Surrogate-model predictions

At the ML-estimated DFT-HSE06 level, a scandium–vacancy defect pair (ScHf–VHf) in ordered Hf0.5Zr0.5O2 [Pc, No. 7] (an ordered alloy) (remark: shallow levels aren't counted) shows a (−/2−) defect level above the top of the valence band of 1.83 eV.